| compound | space group | system | method | remark | transition level above valence band (0/-1) [eV] |
|---|---|---|---|---|---|
| palladium selenite | P21/m, No. 11 | C_O defect | ML-HSE06 hybrid DFT | further charges may be stable | 1.73 |
| Ga5P3Se3 | Pmm2, No. 25 | Ba_Ga defect | ML-DD-RSH-CAM | further charges may be stable | 0.49 |